However they are worded, all statements below give machine-learned estimates of the named method's results, not calculations or measurements. Some random noise has been added.

When arsenic on the Si sublattice in the interfacial region of ZrMo₂/Si(110) (remark: an idealized interface) is treated with surrogate DFT (r2SCAN), the interfacial segregation energy (energy at the preferred interface site, taking the semiconductor interior as zero) is -1.4 eV.
Surrogate hybrid DFT (HSE06) association energy (neutral pair from neutral constituents, positive = bound) for the As–vacancy complex (As_Ti–V_Sr) in tetragonal TiSrO3 (I4/mcm): about 2.9 eV.
Method: surrogate hybrid DFT (HSE06); property: binding energy for neutral pair from neutral constituents (isolated defects minus complex); structure: Se on C's site next to interstitial Hf in 4H-SiC (P63mc); value: 0.0 eV.
The E_b for neutral pair from neutral constituents (positive means attraction) that surrogate hybrid DFT (HSE06) assigns to Hf on Al's site next to P on Al's site in zinc-blende AlAs (F-43m) is 0.76 eV.
This section concerns a single silver interstitial at the interface that Si(001) forms with NbAl₃ (remark: an idealized interface), whose segregation energy (final minus initial energy as the dopant leaves the semiconductor interior for the best interface site) in surrogate DFT (r2SCAN) is -1.2 eV.
Based on surrogate hybrid DFT (HSE06), the complex binding energy for neutral defects (positive if bound) for the Cl-Zn pair (Cl_i–Zn_C) in carbon (C) (#227) is estimated at 3.8 eV.
For lithium at an interstitial site at the Si(110) face beneath a layer of Hf₂Ga₃ (remark: an idealized interface), the bulk-to-interface transfer energy (dopant energy at the best interface site minus that in the semiconductor) expected from surrogate DFT (r2SCAN) is about -0.8 eV.
